{"formula": "a-Al-Si-Ga-O (cation ratio Al:Si:Ga = 43:39:18)", "xc": "ML-r²SCAN+rVV10", "remark": "a learned potential made the glass", "energy of formation [eV per atom]": -2.86}
{"formula": "a-Ta-Lu-Ti-Si-O (cation ratio Ta:Lu:Ti:Si = 68:17:10:5)", "xc": "ML-r²SCAN+rVV10", "remark": "a learned potential made the glass", "energy of formation [eV per atom]": -3.17}
{"formula": "a-Sb-P-Te-As (18 at.% P, 15 at.% Te and 8 at.% As, balance Sb)", "xc": "ML-r²SCAN+rVV10", "remark": "a learned potential made the glass", "energy of formation [eV per atom]": 0.12}
{"formula": "amorphous Sb28Se24Mg27S21", "xc": "ML-r²SCAN+rVV10", "remark": "a learned potential made the glass", "energy of formation [eV per atom]": -0.75}
{"formula": "amorphous Fe69Ga28B3 oxide", "xc": "ML-r²SCAN+rVV10", "remark": "a learned potential made the glass", "energy of formation [eV per atom]": -2.04}
{"formula": "a-Se-Ge-Te-S (23 at.% Ge, 21 at.% Te and 15 at.% S, balance Se)", "xc": "ML-r²SCAN+rVV10", "remark": "a learned potential made the glass", "energy of formation [eV per atom]": -0.12}
{"formula": "amorphous Ag76Ge19Mo5 oxide", "xc": "ML-r²SCAN+rVV10", "remark": "a learned potential made the glass", "energy of formation [eV per atom]": -1.03}
{"formula": "a-Si-Ta-Hf-O (cation ratio Si:Ta:Hf = 49:46:5)", "xc": "ML-r²SCAN+rVV10", "remark": "a learned potential made the glass", "energy of formation [eV per atom]": -3.01}
{"formula": "a-Ge-Te-Se-P (24 at.% Te, 21 at.% Se and 18 at.% P, balance Ge)", "xc": "ML-r²SCAN+rVV10", "remark": "a learned potential made the glass", "energy of formation [eV per atom]": 0.03}
{"formula": "a-Hf-Zr-Ba-O (cation ratio Hf:Zr:Ba = 79:13:8)", "xc": "ML-r²SCAN+rVV10", "remark": "a learned potential made the glass", "energy of formation [eV per atom]": -3.71}
{"formula": "Ni-Si-Fe amorphous alloy (13 at.% Si and 6 at.% Fe, balance Ni)", "xc": "ML-r2SCAN meta-GGA", "remark": "a learned potential made the glass", "energy of formation [eV per atom]": -0.10}
{"formula": "a-Ni-P-Co-B (27 at.% P, 19 at.% Co and 15 at.% B, balance Ni)", "xc": "ML-r2SCAN meta-GGA", "remark": "a learned potential made the glass", "energy of formation [eV per atom]": -0.25}
{"formula": "a-Te-Se-Sb (42 at.% Se and 7 at.% Sb, balance Te)", "xc": "ML-r²SCAN+rVV10", "remark": "a learned potential made the glass", "energy of formation [eV per atom]": 0.06}
{"formula": "a-Zr-La-Bi-O (cation ratio Zr:La:Bi = 56:22:22)", "xc": "ML-r²SCAN+rVV10", "remark": "a learned potential made the glass", "energy of formation [eV per atom]": -3.22}
{"formula": "amorphous C30B45H14N11 at 2.471 g/cm³", "xc": "ML-r²SCAN+rVV10", "remark": "a learned potential made the glass", "energy of formation [eV per atom]": 0.06}
{"formula": "Ca-Zr-Al-Zn amorphous alloy (21 at.% Zr, 17 at.% Al and 17 at.% Zn, balance Ca)", "xc": "ML-r2SCAN meta-GGA", "remark": "a learned potential made the glass", "energy of formation [eV per atom]": -0.01}
{"formula": "a-Zn-Te-Ta-Zr-O (cation ratio Zn:Te:Ta:Zr = 47:32:15:6)", "xc": "ML-r²SCAN+rVV10", "remark": "a learned potential made the glass", "energy of formation [eV per atom]": -1.91}
{"formula": "amorphous Fe50Co33W7P10", "xc": "ML-r2SCAN meta-GGA", "remark": "a learned potential made the glass", "energy of formation [eV per atom]": 0.04}
{"formula": "a-Mg-Zr-Nb-O (cation ratio Mg:Zr:Nb = 53:25:22)", "xc": "ML-r²SCAN+rVV10", "remark": "a learned potential made the glass", "energy of formation [eV per atom]": -3.13}
{"formula": "a-W-In-Sn-O (cation ratio W:In:Sn = 62:34:4)", "xc": "ML-r²SCAN+rVV10", "remark": "a learned potential made the glass", "energy of formation [eV per atom]": -2.13}
{"formula": "amorphous P32As8S60", "xc": "ML-r²SCAN+rVV10", "remark": "a learned potential made the glass", "energy of formation [eV per atom]": -0.12}
{"formula": "amorphous K74Si26 oxide", "xc": "ML-r²SCAN+rVV10", "remark": "a learned potential made the glass", "energy of formation [eV per atom]": -2.39}
{"formula": "amorphous Ge27Sb35Se38", "xc": "ML-r²SCAN+rVV10", "remark": "a learned potential made the glass", "energy of formation [eV per atom]": -0.05}
{"formula": "a-Hf19.9Al13.7Si1.4Zr1.1O60.7N3.2", "xc": "ML-r²SCAN+rVV10", "remark": "a learned potential made the glass", "energy of formation [eV per atom]": -3.41}